{"compound": "Cs1 F9 Mn3 Rb2", "space_group": "P4₂/nnm, tetragonal", "method": "ML-r²SCAN+U+rVV10", "hole mass [m_e]": 14.8}
{"compound": "Ba3 F10 Na4", "space_group": "C2/c, monoclinic", "method": "ML-r²SCAN", "hole mass [m_e]": 11.6}
{"compound": "BiB3O6", "space_group": "Pna21", "method": "ML-r²SCAN, averaged at 300 K, over all directions", "mean hole mass [mₑ]": 2.89}
{"compound": "Hf4 K2 O5 Rb2 S5", "space_group": "P1̄, triclinic", "method": "ML-r²SCAN+rVV10", "hole mass [m_e]": 1.80}
{"compound": "Ba3 Se5 Si1", "space_group": "Pnma, orthorhombic", "method": "ML-r²SCAN+rVV10", "hole mass [m_e]": 1.41}
{"compound": "Ba1 Ir1 Sc1 Te3", "space_group": "Pnma, orthorhombic", "method": "ML-r²SCAN+rVV10", "hole mass [m_e]": 0.63}
{"compound": "La2 O10 Se3", "space_group": "P2₁/c, monoclinic", "method": "ML-r²SCAN+rVV10, averaged at 300 K", "mean hole mass [mₑ]": 7.2}
{"compound": "BiMnGeO5", "space_group": "Pbam", "method": "ML-r²SCAN+U", "hole mass [m_e]": 3.5}
{"compound": "NaPb2IO6", "space_group": "Pa-3", "method": "ML-r²SCAN", "hole mass [m_e]": 2.99}
{"compound": "Ge10 H8 Mo2 N2 O2 Sn1", "space_group": "P1̄, triclinic", "method": "ML-r²SCAN+rVV10", "hole mass [m_e]": 1.25}
{"compound": "Ag1 Sr1 Te3 Y1", "space_group": "Pnma, orthorhombic", "method": "ML-r²SCAN+rVV10", "hole mass [m_e]": 0.53}
{"compound": "Ba2 Cr1 Fe1 O5", "space_group": "P6̄m2, hexagonal", "method": "ML-r²SCAN+U", "hole mass [m_e]": 7.0}
{"compound": "Mg4 S1 Se2 Te1", "space_group": "Pmn2₁, orthorhombic", "method": "ML-r²SCAN+rVV10", "hole mass [m_e]": 1.40}
{"compound": "C1 Mn2 O6", "space_group": "C2/m, monoclinic", "method": "ML-r²SCAN+U+rVV10", "hole mass [m_e]": 3.3}
{"compound": "Tl2NaTaSe4", "space_group": "P21/c", "method": "ML-r²SCAN+rVV10", "hole mass [m_e]": 1.16}
{"compound": "La2 Mn1 O1 Sb1 Se2", "space_group": "Ima2, orthorhombic", "method": "ML-r²SCAN", "hole mass [m_e]": 0.76}